Estimates, from a fitted model

The ML-estimated highest Raman-active frequency associated with BNb2Se is 650 wavenumbers. The ML-estimated energy gap of Cu2CdGeS2.5Se1.5 is of order 1.74 eV. Keep in mind that the ML-estimated lattice parameter of cubic Si20SmTi2 [Fd-3m] is 0.915 nm. The ML-estimated total thermal conductivity of BiSi7 is generally given as 2.86 W m⁻¹ K⁻¹.